These calculated values have been blurred a little, so none is exact.

Checked the approximate HSE06 (1+/0) defect level above the top of the valence band for Al on Si's site next to B on Si's site in β-Si3N4 (P63/m) (remark: the host may rearrange around Al_Si–B_Si(+1)) and got 0.0 eV.
Note on Al on Sc's site next to a vacancy of O in cubic Sc2O3 (Ia-3) (remark: at or just beyond a band edge in HSE06): (1-/2-) defect level above the top of the valence band with approximate HSE06 is 5.50 eV.
The value we adopt for the approximate r²SCAN (0/1-) defect level above the top of the valence band of a complex of a phosphorus dopant on a carbon site and a fluorine dopant on a carbon site in 4H-SiC (remark: at or just beyond a band edge in HSE06) is about 2.41 eV.
Using approximate r²SCAN, we find that the (2+/1+) defect level above the top of the valence band for a complex of a substitutional tin atom and a substitutional sulfur atom in Ge is about 0.2 eV.
The approximate PBE0 number for the (2-/3-) defect level above the top of the valence band of a complex of a strontium dopant on a hafnium site and a niobium dopant on a hafnium site in baddeleyite-type HfO$_2$ is 5.11 eV.
In the case of a complex of a magnesium dopant on an aluminum site and a hafnium dopant on an aluminum site in AlN, the (0/1-) defect level above the top of the valence band from approximate HSE06 is about 5.48 eV.
In the approximate HSE06 description of a complex of a native nitrogen interstitial and a hafnium dopant on an aluminum site in AlN, the (0/2-) defect level above the top of the valence band is 4.58 eV.
This section concerns a complex of a zinc-on-gallium antisite defect and a zinc-on-gallium antisite defect in monoclinic InGaZnO$_4$ (P2/m, No. 10, alloy with ordered site occupancy), whose (1+/0) defect level above the top of the valence band in approximate r²SCAN is -0.2 eV.
With the approximate r²SCAN functional, the (2+/0) defect level above the top of the valence band for F on O's site next to interstitial H in α-quartz SiO2 (P3221) works out to about 2.08 eV.
For a system consisting of a complex of a phosphorus dopant on a nitrogen site and a carbon dopant on a gallium site in GaN (remark: C_Ga–P_N(+5) may not be converged; C_Ga–P_N(+1) can rearrange into a lower defect; C_Ga–P_N can rearrange into a lower defect), the approximate HSE06 (5+/1+) defect level above the top of the valence band is 0.40 eV.
Note on a complex of a vacant boron site and a silicon dopant on a boron site in hexagonal BN (remark: Si_B–v_B(-3) may not be converged; Si_B–v_B(-4) may not be converged; at or just beyond a band edge in HSE06): (3-/4-) defect level above the top of the valence band with approximate r²SCAN is 4.76 eV.
With exchange and correlation described by approximate HSE06, the (4+/3+) defect level above the top of the valence band for a complex of a nitrogen dopant on an oxygen site and an aluminum dopant on a hafnium site in baddeleyite-type HfO$_2$ (remark: Al_Hf–N_O(+4) has rearranged away from the named sites) is about 0.89 eV.
The approximate HSE06 value of the (1+/0) defect level above the top of the valence band for a complex of interstitial fluorine and a hafnium dopant on an indium site in monoclinic InGaZnO$_4$ (P2/m, No. 10, alloy with ordered site occupancy) (remark: the host may rearrange around Hf_In–F_i(+1); Hf_In–F_i can rearrange into a lower defect) is about 0.86 eV.
Approximate r²SCAN | a complex of a titanium dopant on a silicon site and a fluorine dopant on a carbon site in 4H-SiC | (3+/1+) defect level above the top of the valence band | about 0.4 eV
